Surrogate-model predictions

## lanthanum monosulfide (100) (Fm-3m)/indium(001) (I4/mmm) interface
ML-r2SCAN+rVV10 results
work of interfacial separation: 1.1 J m-2

## manganese aluminum (001) (P4/mmm)/Mn2Au(001) (I4/mmm) interface
ML-r2SCAN+rVV10 results
work of interfacial separation: 3.8 J m-2

## Fm-3m TiC(100) on P63/mmc LiO(10-10)
ML-r2SCAN+rVV10 results
remark: this method failed a lab check: work of separation
work of interfacial separation: 1 J m-2

## Cmcm NiB(010) on P4/mmm CoPt(001)
ML-r2SCAN+rVV10 results
work of interfacial separation: 4.1 J m-2